monoclinic C11H11ClO3 (space group P21, no. 4), vacancy on the chlorine sublattice
functional: ML-r²SCAN with HSE06 band edges
remark: further charges may be stable
(1+/0) level relative to the valence band maximum: 1.27 eV

a-Si52H38C10 (2.000 g/cc)
functional: ML-r²SCAN+rVV10
remark: a learned potential made the glass
energy of formation: 0.15 eV/atom

rhombohedral ordered Ba1.5Sr1.5Ga2As2S2 (space group R-3m, no. 166), neutral vacancy on the sulfur sublattice, S-rich
functional: ML-r²SCAN
energy of formation: 5.22 eV

monoclinic Au2TeO3 (space group P21/c, no. 14), vacancy on the gold sublattice
functional: ML-HSE
remark: further charges may be stable
acceptor ionization energy (0/1-): 0.27 eV

interface between a-In0.6Ta0.4O1.9 and 1L-MoSe2
functional: ML-r²SCAN with hybrid band edges
remark: a learned potential made the glass; this method failed a lab check
conduction-band offset (In0.6Ta0.4O1.9 minus MoSe2): -0.10 eV

Cd(0001) on CaF2(111) (fluorite structure)
functional: ML-r²SCAN+rVV10 with HSE06 band edges
Schottky barrier height for electrons: 3.48 eV

Rb2ZnSiTe4 (space group I-42m)
functional: ML-r²SCAN+rVV10
predicted bandgap energy: 1.35 eV

rhombohedral YLuI6 (space group R-3, no. 148)
functional: ML-r²SCAN
predicted bandgap energy: 3.04 eV